ML estimates for materials that may not exist (not simulated directly):

According to ML-PBEsol+U, MnCrP2O7 (Cc) has an electronic permittivity of 3.48.

According to ML-r²SCAN, NdBi2O4I (P4/mmm) has an electronic permittivity of 6.06.

At the ML-HSE level, CaB2F8 (Pnma) shows an electronic permittivity of 1.86.

At the ML-r2SCAN and r2SCAN+rVV10 level, Cs2Se3 (Cmc2_1) shows an electronic permittivity of 4.69.

At the ML-r²SCAN level, CoNb6Mg6O22 (C2/m) shows an electronic permittivity of 4.52.

According to ML-r²SCAN, In2TlSe6Br9 (P2) has an electronic permittivity by r2SCAN of 4.64.

At the ML-r²SCAN level, In2CsPS2 (I-4m2) shows an electronic permittivity by r2SCAN of 5.65.

According to ML-r2SCAN+U and HSE06, Mn3Zr2CaTe2O12 (P-1) has an electronic permittivity of 4.21.